Surrogate-model predictions

Fm-3m CaSe(100) on P-3m1 Hf2N2S(0001) by estimated r²SCAN+rVV10 → work of separation 0.66 J/m^2
Ag2ZnSnS4(001)/LiZnP(110) interface by estimated r²SCAN+rVV10 → work of separation 0.76 J/m^2
NiAs(10-10)/Ir3Si(001) interface by estimated r²SCAN+rVV10 → work of separation 3.14 J/m^2
Pa-3 CuS2(100) on R-3 CaSnO3(01-12) by estimated r²SCAN+rVV10 (remark: this method failed a lab check: work of separation) → work of separation 0.71 J/m^2
Im-3m K(110) on Fm-3m LuS(100) by estimated r²SCAN+rVV10 → work of separation 0.35 J/m^2
Fm-3m Co2MnAl(111) on F-43m NiMnSb(100) by estimated r²SCAN+rVV10 → work of separation 3.86 J/m^2
TiSi2(010) (Cmcm)/V3Sb(100) interface by estimated r²SCAN+rVV10 → work of separation 4.27 J/m^2
CuGaS2(101)/AlP(110) interface by estimated r²SCAN+rVV10 → work of separation 0.9 J/m^2
P4/mmm MnPt(001) on P63/mmc Tc(0001) by estimated r²SCAN+rVV10 → work of separation 4.59 J/m^2
Cu(111)/C49-type ZrSi2(001) stack by estimated r²SCAN+rVV10 (remark: this method has passed no lab check, and failed one on pairs that react) → work of separation 2.8 J/m^2
P63/mmc Zr(0001) on P-3m1 TiTe2(0001) by estimated r²SCAN+rVV10 → work of separation 2 J/m^2
cubic GeTe(111)/Bi2GeTe4(0001) interface by estimated r²SCAN+rVV10 → work of separation 0.44 J/m^2
Im-3m Ir3Ge7(110) on P63/mmc AuSn(0001) by estimated r²SCAN+rVV10 → work of separation 2.08 J/m^2
Gd2BiO2(001)/ThN(100) interface by estimated r²SCAN+rVV10 → work of separation 1.88 J/m^2
PtSb(10-10)/Ag(100) interface by estimated r²SCAN+rVV10 → work of separation 1.37 J/m^2
CoGe(110)/Al(110) interface by estimated r²SCAN+rVV10 → work of separation 3.04 J/m^2